Calculated results with some random noise added

HfZrO4 (space group Pc), Mg_Hf substitutional defect next to Mg at a site normally held by Hf, an ordered alloy by approximate HSE06 (remark: the host may rearrange around Mg_Hf–Mg_Hf(-2)) -> binding energy of the pair in charge state -2 1.44 eV
diamond-cubic Ge (space group Fd-3m), V_Ge-F_i complex by approximate HSE06 -> energy of the +1/0 transition above the valence band top -0.09 eV